Approximate values: calculated results with some random noise added.

For a B–As defect pair (B_Ge–As_Ge) in diamond-cubic Ge, the binding energy (positive if they attract) (between neutral defects) at the approximate HSE level of theory is about 0.77 eV.
Within the approximate HSE approximation, the binding energy (positive if they attract) (Fermi level at the conduction band's bottom) for a B–Al defect pair (B_C–Al_Si) in 3C-SiC takes the value about -1.23 eV.
In approximate HSE, the binding energy (positive if they attract) (Fermi level at mid-gap) associated with a vacancy–In defect pair (v_Sn–In_Sn) in tetragonal SnO is about -0.50 eV.
According to approximate r2SCAN+rVV10 with HSE06 band edges, the conduction offset (film less substrate) for SrS(100) covered by monoclinic Ga2O3(100) equals about -1.6 eV.
With approximate r²SCAN, the free energy of segregation to grain boundaries for Re in Pt at 500 K is about -0.06 eV.
With exchange and correlation described by approximate HSE, the binding energy (positive if they attract) (between neutral defects) for a La–La defect pair (La_Hf–La_Hf) in zircon-type HfSiO4 is about -0.17 eV.
Note that the approximate HSE binding energy (positive if they attract) (Fermi level at the conduction band's bottom) for a H–vacancy defect pair (H_i–v_As) in zinc-blende GaAs (No. 216) (remark: v_As–H_i(-2) can rearrange into a lower defect; v_As–H_i can rearrange into a lower defect; v_As can rearrange into a lower defect) is 1.4 eV.
For diffusion of interstitial Fe in tetragonal TiO2 (No. 136, rutile, +3 charge state, unpaired electrons: 3) (remark: The test that the top is a first-order saddle didn't settle; If the spin changes on the way, to 5 unpaired electrons, the barrier in r2SCAN could be as low as 0.20 eV; In HSE06 the form with 5 unpaired electrons is 0.30 eV lower, and its own barrier is 0.24 eV), the approximate r²SCAN migration barrier (along [0 0 1]) is 0.9 eV.
The segregation energy at the deepest site that approximate r²SCAN assigns to Bi in Rh at 450 K is about -1.2 eV.
Based on approximate r2SCAN+rVV10 with HSE06 band edges, the conduction offset (film less substrate) for LaYO3(100) covered by BaZrO3(110) is estimated at about -1.9 eV.
For the binding energy (positive if they attract) (between neutral defects) for a S–N defect pair (S_As–N_As) in zinc-blende GaAs, the approximate HSE value is about 0.4 eV.
Using approximate r²SCAN, we find that the binding energy (positive if they attract) (S_As(+1) + v_In(-2) → S_As–v_In(-1)) for a vacancy–S defect pair (v_In–S_As) in CuAu-I ordered In0.5Ga0.5As (No. 115, an ordered alloy) (remark: v_In can rearrange into a lower defect) is about 0.9 eV.
The binding energy (positive if they attract) (Fermi level at mid-gap) obtained with approximate HSE for a Se–N defect pair (Se_Si–N_Si) in Si-I is about 2.5 eV.
Q: What is the approximate r²SCAN lowest energy found relative to the nearest pair (charge +2, 4.28 Å apart) for a Si–F defect pair (Si_In–F_O) in bixbyite In2O3? A: 0.47 eV.
For the segregation energy (from the interior of In0.5Ga0.5As) for Te replacing As at the interface between In0.5Al0.5As and the In0.5Ga0.5As(001) substrate (1.44×10¹⁴ per cm²), the approximate HSE value is 0.01 eV.
Evaluating the metastable transition level below conduction band (+2/+1) for Ge on Al's site next to interstitial H in wurtzite AlN (P63mc) with approximate HSE gives about 2.7 eV.
